Estimated by a model fitted to DFT

compound, functional, remark, separation work [J/m^2]
Fd-3m YPt₂(110)/P4/mmm TiAl(110) junction, ML-predicted r2SCAN+rVV10, -, 3.61
P2₁2₁2₁ BaSiO₃(001)/Pbam Ca₂SnO₄(010) junction, ML-predicted r2SCAN+rVV10, -, 1.53
P-62m Pd₂Si(11-21)/P6₃/mmc MoS₂(0001) junction, ML-predicted r2SCAN+rVV10, this method failed a lab check: work of separation, 0.67
Cmcm CaAg(111)/Fm-3m DyH₂(110) junction, ML-predicted r2SCAN+rVV10, -, 1.2
R-3m B13C2(01-12) on C2/c BiO2(100), ML-predicted r2SCAN+rVV10, this method failed a lab check: work of separation, 3.94
P4₁32 Nb₃Al₂C(110)/Pm-3m LaMg(110) junction, ML-predicted r2SCAN+rVV10, -, 2.67
P4₂/mnm ZnF₂(100)/Fd-3m C(100) junction, ML-predicted r2SCAN+rVV10, -, 1.65
C2/c CaGa4O7(20-1) on P6322 BaAl2O4(0001), ML-predicted r2SCAN+rVV10, -, 2.02